Within ML-r2SCAN, PrAgAl in Pnma (remark: without LO-TO splitting) is found to have a highest zone-center phonon frequency of 257 cm-1.

Ba2CoO4 in Pnma (at 300 K) was studied in ML-r2SCAN+U, where its isotopically pure lattice thermal conductivity equals 1.26 W/(m K).

Within ML-HSE06+D3, Cu2HgSnSe3S in C2 is found to have a formation energy of -0.34 eV/atom.

2L 1T-Ta2BS2 was studied in ML-r2SCAN+rVV10 (remark: this method failed a lab check), where its work of separation equals 0.387 J/m².

Within ML-r2SCAN, Ca3Zn9B2As in R-3m is found to have a plasma frequency of 3.64 eV.

Ti3VS4 in P-6m2 was studied in ML-r2SCAN, where its predicted band gap equals 0.00 eV.

Fe23Si6 in P21 was studied in ML-r2SCAN, where its formation energy equals -0.16 eV/atom.

rhombohedral NaInS2 (10-14) on top of cubic InSb (110) was studied in ML-r2SCAN+rVV10 (remark: this method failed a lab check), where its work of separation equals 0.29 J/m².